- Pt<sub>2</sub>Ga<sub>3</sub> deposited on GaN(0001): ML-r²SCAN with HSE06 band edges (remark: this method failed a lab check) φ<sub>Bn</sub> 1.07 eV
- amorphous Ta46Ti32Hf22 oxide: ML-r²SCAN+rVV10 (remark: a learned potential made the glass) volumetric mass density 7.01 g/cm^3